Surrogate-model predictions

SrSn(010) deposited on Mn3Ga(001) by ML-predicted r²SCAN+rVV10 → work per unit area to separate the interface into two free surfaces 1.34 J/m^2
P-3m1 Pd3P2S8(0001) on Cmcm CaSO4(100) by ML-predicted r²SCAN+rVV10 → work per unit area to separate the interface into two free surfaces 0.15 J/m^2
LiGa(111) deposited on Pt2B(0001) by ML-predicted r²SCAN+rVV10 → work per unit area to separate the interface into two free surfaces 2.43 J/m^2
Nb3B4(001) deposited on SrTe(100) by ML-predicted r²SCAN+rVV10 (remark: this method failed a lab check: work of separation) → work per unit area to separate the interface into two free surfaces 1.18 J/m^2